Estimates for ideal, clean interfaces

orthorhombic zirconium monogermanide (110) covered by hexagonal Ta2GaC(0001) by ML-r²SCAN+rVV10 => interfacial work of separation 3.6 J/m2
tantalum(V) nitride (011)–palladium(001) interface by ML-r²SCAN+rVV10 (remark: this method failed its lab check) => interfacial work of separation 2.1 J/m2